| crystal | symmetry | system | theory | remark | result |
|---|---|---|---|---|---|
| GaAsO4 | I4_1 | - | ML-r²SCAN | without LO-TO splitting | highest Γ-point phonon frequency 963 1/cm |
| VSbO4 | Pna2_1 | Ni at the vanadium position, growth conditions giving the lowest defect formation energy | ML-r2SCAN with HSE06 band edges | further charges may be stable | formation energy ΔEf with the Fermi level at the center of the bandgap 1.83 eV |
| amorphous HfTiZrScOx (Hf:Ti:Zr:Sc = 49:23:17:11) | - | - | ML-r2SCAN with HSE06's shift | a learned potential made the glass; this method failed a lab check | estimated Tauc bandgap Eg 4.38 eV |
| Sr3CaSc2Cr6O16 | R3m | (10-14) surface | ML-r²SCAN | - | IP 3.62 eV |
| film of Sn(100) on Y2SiO5(20-1) | - | - | ML-r2SCAN+rVV10 with HSE06 band edges | this method failed a lab check | barrier height ΦBn 2.51 eV |
| film of Sn(100) on Ca3VN3(010) | - | - | ML-r2SCAN+rVV10 with HSE06 band edges | this method failed a lab check | barrier height ΦBn 0.91 eV |
| Mg2RePd | Fm-3m | - | ML-r²SCAN | - | plasma frequency ωp 5.37 eV |
| IrGe/GaN(10-10) contact | - | - | ML-r²SCAN | - | specific interfacial energy 1.55 J/m^2 |
| amorphous As–Sb (19 at.% As and 81 at.% Sb) | - | - | an ML model of a learned potential | - | density ρ 5.75 g/cm^3 |
| TeO3(01-12) covered by ZnSiAs2(110) | - | - | ML-r2SCAN+rVV10 | this method failed a lab check | interface separation energy 2.87 J/m^2 |
| Bi(01-12)–monolayer TiS3 interface | - | - | ML-r2SCAN+rVV10 | - | work of adhesion W_adh for rigid separation 0.38 J/m^2 |
| ScSi6AuSe4S10 | Cc | - | ML-r2SCAN+rVV10 | - | hole effective mass 4.7 m0 |